Estimates, from a fitted model

Columns: ML-estimated lattice parameter c [Å]; ML-estimated thermal conductivity [W/(m K)]
P6<sub>2</sub>22 Mg<sub>2</sub>Pd = 7.6, 59
P63/mmc Zn0.94Si0.06 = 6.1, 59
P3<sub>1</sub> PrGeBO<sub>5</sub> = 6.3, 3.10
I-42d BeAs2Si = 10.2, 59
P-62m LiSiPt<sub>3</sub> = 4.01, 20.1
P4/nmm Mn0.99Cu0.969Ag0.051As0.99 = 6.4, 3.21
P4/nmm FeHI = 7.4, 3.51
P6/mmm Ce<sub>0.08</sub>Ho<sub>1.92</sub>Ni<sub>0.95</sub>Si<sub>2.95</sub> = 5.4, 13.8
P6/mmm SnMn<sub>6</sub>Ge<sub>6</sub> = 6.8, 5.2
P-62m TbCoSb = 4.77, 2.08
P63/mmc Ce2In2I = 11.6, 3.99
P6/mmm Se<sub>3</sub>Ni<sub>10</sub>Co<sub>3</sub>Si<sub>2</sub> = 6.8, 12.2
P4/nmm Nd(NPt)2 = 7.5, 13.4
P-3 Rb<sub>4</sub>SiSb<sub>6</sub> = 9.0, 0.67
P6/mmm YRh<sub>4.8</sub>Ga<sub>0.2</sub> = 4.56, 21.4
P4<sub>2</sub>/mnm SrEu<sub>4</sub>Pt<sub>2</sub> = 7.2, 2.90